| compound | symmetry | method | result |
|---|---|---|---|
| Ni2Sn3Te | Fd-3m | ML-r²SCAN | orientation-averaged linear expansion coefficient α(300 K) 15.7 ppm/K |
| CaY2O4 | Pnma | ML-r2SCAN, quasi-harmonic to first order | average linear CTE at 300 K (r2SCAN) 12.0 ppm/K |
| Cu5S8 | P-3m1 | ML-r2SCAN, quasi-harmonic to first order | average linear CTE at 300 K (r2SCAN) 14.3 ppm/K |
| Tm3Ga20P6 | Fm-3m | ML-r²SCAN | orientation-averaged linear expansion coefficient α(300 K) 17.2 ppm/K |